Approximate values: calculated results with some random noise added.

Here the binding energy (energy released on pairing) for neutral pair from neutral constituents for the vacancy-Mg pair (Va_La–Mg_Al) in rhombohedral lanthanum aluminum oxide (R-3c, no. 167) (remark: the host may rearrange around Mg_Al–v_La(0)) is given by approximate HSE06 as 1.7 eV.
Turning to monolayer WSSe (Se side down) on NiSi2(110), the approximate r2SCAN+rVV10 work per unit area to rigidly separate the interface amounts to about 0.29 J/m^2.
For diffusion of interstitial Ni in zinc telluride (ZnTe) (charge state +1, unpaired electrons: 1) (remark: By the program's test, r2SCAN's top is a crossing of two electronic states, and not a smooth saddle), the migration barrier in all three dimensions expected from approximate r2SCAN is 0.22 eV.
The short answer is that the approximate r2SCAN binding energy (energy released on pairing) for Sc_Hf′ + Si_Hf^{•} → (Sc_Hf–Si_Hf)^{×} for the Si-Sc pair (Si_Hf–Sc_Hf) in polar orthorhombic hafnium dioxide (Pca21, no. 29) is 0.42 eV.
For Pb substituting for Ge or Si at the Ge/Si(110) heterointerface (areal density 1.59 × 10¹⁴ cm⁻²), the partition energy ΔE_part (in Ge relative to in Si) at the approximate HSE06 level of theory is about -0.1 eV.
What does approximate r2SCAN (VASP, relaxed, force limit: 0.01) give for the electron SBH shift of the phosphorus impurity occupying silicon site 1 in plane 5, surrounded by 4 Si, at an amorphous Ti0.33Si0.67 contact on silicon (sample 1)? -0.93 eV.
For the Em in the (0 0 1) plane for diffusion of Si-site N via Si vacancies in 4H-carborundum (charge state +1) (remark: In r2SCAN a form with the empty site further from the guest, or the host further rearranged, lies up to 0.9 eV below the lowest compact form; In r2SCAN the search met a form with two or more host atoms on other elements' sites, 7.3 eV under the path's top; The program warned of excitonic_instability at the lowest form or on the highest hop, so an electronic state may not be the lowest; At the highest saddle the closed shell isn't the lowest electronic state), the approximate HSE06 value is about 7.55 eV.
[approximate r2SCAN+rVV10] The interfacial work of separation for Ir(001)/HfSiO4(101) (remark: this method failed a lab check: a work of adhesion's change between two substrates) is about 2.13 J/m^2.
The approximate HSE06 value of the binding energy (energy released on pairing) for neutral pair from neutral constituents for Al on Ge's site next to F on O's site in alpha-quartz GeO2 (P3121) is 4.78 eV.
Approximate HSE06 puts the (6+/5+) CTL below the CBM for the Li-N pair (Li_i–N_O) in m-hafnium dioxide (remark: N_O–Li_i(+6) may not be converged; N_O–Li_i(+5) may not be converged) at 4.52 eV.
In approximate PBE0, the (0/−) CTL above the VBM associated with substitutional Ti on the Al site in α-aluminium oxide (R-3c, no. 167) is about 6.8 eV.
The value we adopt for the approximate r2SCAN+rVV10 interfacial work of separation of NdMg2(111) on rhombohedral InSe(0001) (remark: this method failed a lab check: work of separation) is about 1.84 J/m^2.
